Neural-network predictions for real and hypothetical materials.

With ML-r2SCAN, we obtain for Hf2Pd2RhSb (I-42d) a valence-band hole effective mass of 0.64 m0.
With ML-r2SCAN+rVV10, we obtain for Mo2SeS3 (P3m1) an average linear thermal expansion coefficient at room temperature of 7.3 ×10⁻⁶ K⁻¹.